Surrogate-model predictions

- θ-Al2O3, zirconium-boron pair (Zr_Al–B_Al): surrogate HSE06 hybrid DFT pair binding energy (B_Al (q = 0) + Zr_Al (q = 0) ⇌ (B_Al-Zr_Al) (q = 0), positive means attraction) 0.47 eV
- diamond-cubic Ge [Fd-3m], interstitial Cl next to interstitial Fe: ML-estimated HSE06 hybrid DFT pair binding energy (Cl_i (q = +1) + Fe_i (q = +1) ⇌ (Cl_i-Fe_i) (q = +2), positive means attraction) 0.13 eV
- 4H-SiC [P63mc], titanium-silver pair (Ti_Si–Ag_Si): surrogate HSE06 hybrid DFT pair binding energy (Ag_Si (q = +1) + Ti_Si (q = 0) ⇌ (Ag_Si-Ti_Si) (q = +1), positive means attraction) 0.07 eV
- C [Fd-3m], Al on C's site next to interstitial Cl: ML-HSE06 hybrid DFT pair binding energy (Al_C (q = -1) + Cl_i (q = +1) ⇌ (Al_C-Cl_i) (q = 0), positive means attraction) 2.12 eV
- Si-I, platinum-beryllium pair (Pt_Si–Be_Si): surrogate HSE06 hybrid DFT pair binding energy (Be_Si (q = -2) + Pt_Si (q = 0) ⇌ (Be_Si-Pt_Si) (q = -2), positive means attraction) 0.56 eV
- bixbyite In2O3, nickel-zinc pair (Ni_i–Zn_In): surrogate HSE06 hybrid DFT pair binding energy (Zn_In (q = 0) + Ni_i (q = +2) ⇌ (Zn_In-Ni_i) (q = +2), positive means attraction) 0.78 eV
- zinc blende Si0.5Ge0.5, tin-iodine pair (Sn_Ge–I_Ge), compositionally ordered alloy: ML-HSE06 hybrid DFT pair binding energy (neutral pair from neutral constituents, positive means attraction) 0.09 eV
- cubic Y2O3 [Ia-3], N on O's site next to interstitial K: ML-estimated HSE06 hybrid DFT pair binding energy (E_F = E_v + E_g/2, positive means attraction) 0.53 eV
- cubic CdTe, oxygen-tantalum pair (O_i–Ta_Cd): ML-estimated HSE06 hybrid DFT pair binding energy (Ta_Cd (q = +1) + O_i (q = 0) ⇌ (Ta_Cd-O_i) (q = +1), positive means attraction) 0.27 eV
- monoclinic HfO2 [P21/c], Be on Hf's site next to Ta on Hf's site: ML-estimated HSE06 hybrid DFT pair binding energy (E_F = E_v + E_g/2, positive means attraction) 0.74 eV
- wurtzite AlN [P63mc], tin-lithium pair (Sn_Al–Li_Al): estimated HSE06 hybrid DFT pair binding energy (Li_Al (q = -2) + Sn_Al (q = -1) ⇌ (Li_Al-Sn_Al) (q = -3), positive means attraction) -0.57 eV
- rutile (TiO2), manganese-hafnium pair (Mn_Ti–Hf_Ti): ML-HSE06 hybrid DFT pair binding energy (Fermi level at the host's own trapped hole's level, positive means attraction) -0.01 eV